Surrogate-model predictions

estimated HSE06 gives Al substituting for Si in the first coordination shell of substitutional Sn on the Si site in β-Si3N4 a binding energy (positive if they attract) (Fermi level at the valence band's top) of 0 eV.

ML-estimated HSE06 gives a nearest-neighbor pair of Na on the Ga site and Be in place of one Ga atom in wurtzite GaN (P63mc) an association energy for Be_Ga(-1) + Na_Ga(0) → Be_Ga–Na_Ga(-1) of 0.69 eV.